Surrogate-model predictions

ML-predicted HSE06 gives a single As atom replacing Ge with K at a site normally held by Ge as its nearest neighbour in rutile GeO2 (space group P42/mnm) (remark: shallow levels aren't counted) a location of ε(+2/+1) above the valence band edge of 0.36 eV.
ML-HSE06 predicts that a single Ti atom replacing In next to one Ca atom in place of a host Zn atom in InGaZnO4 (space group P2/m) (an ordered alloy) has a pair binding energy (Ca_Zn(0) + Ti_In(+1) → Ca_Zn–Ti_In(+1)) of 0.13 eV.
ML-predicted HSE06 predicts that the V_O-V_Zr pair in monoclinic ZrO2 (remark: shallow levels aren't counted) has a transition level for +1/0 relative to the VBM of 1.59 eV.
estimated HSE06 predicts that the Na_Hf-Ta_Hf complex in HfO2 (space group Pca21) has a complex binding energy for total charge +2 of 0.16 eV.